Crystal, Space group, Case, Method, Remark, Result
AlO2, P42/mnm, (310) surface, ML-r2SCAN meta-GGA, -, ionization potential 7.3 eV
triclinic C7H5Cl2N3, P-1, -, ML-r2SCAN+rVV10, -, hole mass 6 m_e
rhombohedral PdCd7Bi6Sb10, R-3, (01-12) surface, an ML model of the study of adsorption in HSE06 (starting from r2SCAN's structures), -, adsorption energy of N by HSE06 1.6 eV
SiC, R3m, Ni on Si's site, ML-r2SCAN with HSE06 band edges, further charges may be stable, transition level above valence band (0/-1) 1.4 eV
tetragonal In2FeNi10Sn4, I4mm, (100) surface, an ML model of the study of adsorption in HSE06+D4 (starting from r2SCAN's structures), -, adsorption energy of CO by HSE06+D4 -2.0 eV
B6O(01-12) [R-3m]/YTaO4(001) [P2/c] heterointerface, -, -, ML-r2SCAN+rVV10 with HSE06 band edges, -, valence offset (film less substrate) 2.9 eV
GdYCu2O4, P-3m1, (10-12) surface, ML-r2SCAN meta-GGA, -, surface energy 1.0 J/m²
hexagonal Co3CdB2, P6222, -, ML-r2SCAN meta-GGA, -, energy of formation 0.0 eV per atom